## amorphous Te$_{0.51}$Se$_{0.28}$Ba$_{0.21}$
ML-r²SCAN+rVV10 results
remark: a learned potential made the glass
modulus of elasticity in tension: 22.6 GPa

## amorphous Na$_{0.58}$Ca$_{0.42}$O$_{0.71}$
ML-r²SCAN+rVV10 results
remark: a learned potential made the glass
modulus of elasticity in tension: 46.5 GPa